A fitted model's guesses (not first-principles results):

formula & method & interfacial separation [Å] \\
\hline
Mo(110) on RuO2(110) (rutile structure) & ML-r2SCAN+rVV10 & 1.20 \\